Surrogate-model predictions

- monoclinic HfO2, In_Hf-Be_i pair: ML-hybrid DFT (HSE06) pairing energy for (In_Hf-Be_i)[-3] from In_Hf[-1] + Be_i[-2] (isolated defects minus complex) 0.07 eV